crystal & symmetry & method & imaginary part of the relative permittivity at 633 nm \\
\hline
Ni$_{4}$PdCu$_{7}$ & P$\bar{1}$, triclinic & ML-r2SCAN & 19.0 \\